Formula; Symmetry; Functional; Remark; Highest phonon wavenumber at q = 0 (without LO–TO splitting) [cm^-1]
CaNa2P4; Fddd; ML-r2SCAN; without LO-TO splitting; 433